# Estimates from a network trained on simulations for known or invented materials (not simulated directly)

Compound & Symmetry & Case & Theory & Remark & Result \\
\hline
C49-TiSi2 on diamond(110) & - & - & ML-r2SCAN with HSE06 band edges & this method failed a lab check & n-type SBH 4.23 eV \\
lanthanum aluminum tungsten nitride La$_2$AlWN$_5$ & C2/m, No. 12 & nitrogen-on-lanthanum antisite ($\mathrm{N_{La}}$) & ML-r2SCAN with HSE06 band edges & further charges may be stable & (0/-1) CTL above the VBM 1.68 eV \\
intermetallic Cu$_4$GaSn(061) surface & Cmcm, No. 63 & - & an ML model of the study of adsorption in HSE06+D4 (starting from r2SCAN's structures) & - & E$_{ads}$ of OH (HSE06+D4) -0.03 eV \\
ZnGe$_3$C$_2$N$_2$ & P-4m2, No. 115 & - & ML-r²SCAN & - & electronic contribution to the dielectric constant from r2SCAN 6.64 \\
Cu(110)/monolayer SnS & - & - & ML-r2SCAN+rVV10 & - & unrelaxed work of adhesion 1.42 J/m^2 \\
amorphous Mo46Si38Ti16 oxide & - & - & ML-r²SCAN & a learned potential made the glass & DC dielectric constant 8.8 \\
Pd(100)/monolayer ZrNCl & - & - & ML-r2SCAN+rVV10 with HSE06 band edges & this method failed a lab check & n-type SBH 0.20 eV \\
titanium nickel carbide Ti$_{26}$Ni$_3$C$_{17}$ & Cmcm, No. 63 & - & ML-PBEsol & - & electrical resistivity at 300 K 55 μΩ cm \\